Within ML-r2SCAN with HSE06 band edges, a film of MoSi2 on AlN(0001) (remark: this method failed a lab check) is found to have a ΦBn of 2.83 eV.

a film of Y3Si5 on AlN(10-10) was studied in ML-r2SCAN with HSE06 band edges (remark: this method failed a lab check), where its ΦBn equals 2.32 eV.

a film of ZrNi2Ga on F-terminated diamond(110) was studied in ML-r2SCAN with HSE06 band edges (remark: this method failed a lab check), where its ΦBn equals 0.61 eV.

a film of Nb5Sb4 on AlGaN2(000-1) was studied in ML-r2SCAN with HSE06 band edges (remark: this method failed a lab check), where its ΦBn equals 1.82 eV.

Within ML-r2SCAN with HSE06 band edges, a film of TaSn3 on In2AsP(001) (remark: this method failed a lab check) is found to have a ΦBn of -0.01 eV.

a film of Hf3Si2 on GaN(000-1) was studied in ML-r2SCAN with HSE06 band edges (remark: this method failed a lab check), where its ΦBn equals 0.76 eV.

TaS2 on InGaP2(001) was studied in ML-r2SCAN with HSE06 band edges (remark: this method failed a lab check), where its ΦBn equals 0.88 eV.

a film of YIr on Si(110), with segregated Ga was studied in ML-r2SCAN with HSE06 band edges (remark: this method failed a lab check), where its ΦBn equals 0.47 eV.

a film of Fe5Si3 on 4H-SiC(0001) was studied in ML-r2SCAN with HSE06 band edges (remark: this method failed a lab check), where its ΦBn equals 1.29 eV.

Within ML-r2SCAN with HSE06 band edges, PdSn4 on Ge(111) (remark: this method failed a lab check) is found to have a ΦBn of 0.68 eV.

Within ML-r2SCAN with HSE06 band edges, a film of HfPd3 on β-Ga2O3(001) (remark: this method failed a lab check) is found to have a ΦBn of 0.32 eV.

a film of ScAl3 on ZnO(000-1) was studied in ML-r2SCAN with HSE06 band edges (remark: this method failed a lab check), where its ΦBn equals -0.13 eV.

Within ML-r2SCAN with HSE06 band edges, a film of NbPtSi on AlSb(001) (remark: this method failed a lab check) is found to have a ΦBn of 1.04 eV.

Within ML-r2SCAN with HSE06 band edges, HfRh on AlN(0001) (remark: this method failed a lab check) is found to have a ΦBn of 2.71 eV.

a film of AuGa on β-Ga2O3(001) was studied in ML-r2SCAN with HSE06 band edges (remark: this method failed a lab check), where its ΦBn equals 0.84 eV.

a film of V3Sb on F-terminated diamond(110) was studied in ML-r2SCAN with HSE06 band edges (remark: this method failed a lab check), where its ΦBn equals 0.75 eV.

a film of MoRh3 on 3C-SiC(110) was studied in ML-r2SCAN with HSE06 band edges (remark: this method failed a lab check), where its ΦBn equals 0.72 eV.

Within ML-r2SCAN with HSE06 band edges, a film of Lu on Si(001), with segregated Pt (remark: this method failed a lab check) is found to have a ΦBn of 0.14 eV.

Within ML-r2SCAN with HSE06 band edges, a film of Hf2Ni on InGaAs2(110) (remark: this method failed a lab check) is found to have a ΦBn of -0.16 eV.

VSn2 on β-Ga2O3(-201) was studied in ML-r2SCAN with HSE06 band edges (remark: this method failed a lab check), where its ΦBn equals 0.26 eV.

a film of Ti3Pd5 on GaP(110) was studied in ML-r2SCAN with HSE06 band edges (remark: this method failed a lab check), where its ΦBn equals 1.16 eV.

a film of Eu on ZnO(000-1) was studied in ML-r2SCAN with HSE06 band edges (remark: this method failed a lab check), where its ΦBn equals -0.11 eV.

MoB on ZnS(001) was studied in ML-r2SCAN with HSE06 band edges (remark: this method failed a lab check), where its ΦBn equals 1.34 eV.

a film of PdIn on Ge(110) was studied in ML-r2SCAN with HSE06 band edges (remark: this method failed a lab check), where its ΦBn equals 0.62 eV.